| Compound | Symmetry | Functional | Result |
|---|---|---|---|
| In$_{4}$Ag$_{4}$Te$_{3}$SeS$_{4}$ | No. 6 | ML-r2SCAN+rVV10 | effective mass of holes 0.63 m_e |
| K$_{3}$Lu(AsO$_{4}$)$_{2}$ | No. 164 | ML-r²SCAN | effective mass of holes 5.5 m_e |
| Gd4Mg2V2O13 | P-3m1 | ML-r2SCAN+U | effective mass of holes 2.74 m_e |
| KVO2(SO4) | P212121 | ML-r²SCAN | effective mass of holes 15.3 m_e |
| Li$_{7}$W$_{5}$O$_{16}$ | No. 2 | ML-r2SCAN+U+rVV10 | average hole effective mass 5.7 m_e |
| Sr$_{5}$W$_{2}$N$_{7}$ | No. 2 | ML-r²SCAN | effective mass of holes 9.0 m_e |
| Zn2Sn5As8 | P-42m | ML-r2SCAN+rVV10 | effective mass of holes 0.36 m_e |
| Sr$_{2}$MgCl$_{3}$F$_{3}$ | No. 14 | ML-r²SCAN | effective mass of holes 4.9 m_e |
| Cd(VO)$_{2}$(PO$_{4}$)$_{2}$ | No. 14 | ML-r2SCAN+U | effective mass of holes 11.9 m_e |
| C$_{9}$H$_{15}$YO$_{4}$ | No. 2 | ML-r2SCAN+rVV10 | effective mass of holes 6.9 m_e |
| C8H17B10SiO | P21 | ML-r2SCAN+rVV10 | effective mass of holes 12.8 m_e |
| ZnHf$_{2}$O$_{5}$ | No. 9 | ML-r²SCAN | effective mass of holes 2.69 m_e |
| Bi$_{4}$Se$_{3}$S$_{3}$ | No. 11 | ML-r2SCAN+rVV10 | effective mass of holes 1.08 m_e |
| SrTiTeO$_{5}$ | No. 2 | ML-r²SCAN | effective mass of holes 2.25 m_e |
| RbHgPS$_{4}$ | No. 62 | ML-r2SCAN+rVV10 | effective mass of holes 1.50 m_e |
| KNaSnSi$_{3}$As$_{6}$ | No. 15 | ML-r²SCAN | effective mass of holes 0.86 m_e |